ML-HSE gives hexagonal ScAu₂KB₂S₆ (P6₃/m, no. 176) a static dielectric constant of 8.3.
ML-r²SCANh gives monoclinic lithium metagermanate (C2/m, no. 12) a static dielectric constant of 13.6.
ML-r²SCANh gives tetragonal InGaCdSiAs₄ (P4̄2₁m, no. 113) a static dielectric constant of 13.6.
ML-r²SCAN and r²SCAN+rVV10 predicts that monoclinic SnGa₄Te₈S (Pc, no. 7) has a static dielectric constant of 16.4.
ML-r²SCAN+U and HSE06 gives monoclinic MoMn₂Sc₄SO₁₆ (C2/c, no. 15) a static dielectric constant of 19.4.
ML-r²SCAN and r²SCAN+rVV10 predicts that rhombohedral LuLaBa₃S₆ (R3̄c, no. 167) has a static dielectric constant of 14.4.
ML-r²SCAN0 predicts that KCdAsO4 (Pnma) has a static dielectric constant of 7.6.
ML-r²SCAN gives triclinic TiZrCa₂Ge₂O₁₀ (P1̄, no. 2) a static dielectric constant of 21.7.
ML-HSEsol gives Al2CdTe (I-42d) a static dielectric constant of 13.9.
ML-r²SCAN+U predicts that monoclinic Hf₅Ni₃Mg₂O₁₅ (Cc, no. 9) has a static dielectric constant of 14.7.
ML-r²SCAN and r²SCAN+rVV10 gives orthorhombic In₂CaSe₄ (Cccm, no. 66) a static dielectric constant of 14.2.
ML-r²SCAN+U and HSE06 predicts that orthorhombic InMnBr₃ (Pnma, no. 62) has a static dielectric constant of 21.2.